Surrogate-model predictions

## PdCoO₂(011̄2) on Li(100)
surrogate r2SCAN+rVV10 results
interface separation energy: 2.5 J m-2

## VTc(110) on ZnAs(100)
surrogate r2SCAN+rVV10 results
remark: this method failed a lab check: work of separation
interface separation energy: 2.7 J m-2

## Fm-3m InTe(100) on P4/nmm BaHfN2(001)
surrogate r2SCAN+rVV10 results
remark: this method failed a lab check: work of separation
interface separation energy: 0.7 J m-2

## Pnma ZrGe(001) on I4/mmm La2O2Te(101)
surrogate r2SCAN+rVV10 results
remark: this method failed a lab check: work of separation
interface separation energy: 1 J m-2

## Pt(100) on TiAlN₂(110) [rock salt (100)]
surrogate r2SCAN+rVV10 results
interface separation energy: 3.3 J m-2

## Ti₂C(100) on Pb(111)
surrogate r2SCAN+rVV10 results
interface separation energy: 1.9 J m-2

## P6/mmm TiB2(10-11) on Fd-3m Ti2C(110)
surrogate r2SCAN+rVV10 results
interface separation energy: 4.4 J m-2

## PrMg₂(110) on c-BN(110)
surrogate r2SCAN+rVV10 results
remark: this method failed a lab check: work of separation
interface separation energy: 1.6 J m-2